Machine-learning estimates, not calculations

estimated r2SCAN+rVV10 predicts that TiW(110) [bcc (110)] on top of ZnSe(110) (remark: this method failed a lab check: work of separation) has a W_sep of 2.2 J m⁻².

estimated r2SCAN+rVV10 predicts that hexagonal Co(0001) on top of InI(001) (remark: this method failed a lab check: work of separation) has a W_sep of 1.1 J m⁻².

estimated r2SCAN+rVV10 gives Ca2Sn(100) on top of CaO(100) a W_sep of 0.8 J m⁻².

estimated r2SCAN+rVV10 predicts that Cd(0001)/tungsten carbide-type TaN(10−10) (remark: this method has passed no lab check, and failed one on pairs that react) has a W_sep of 1 J m⁻².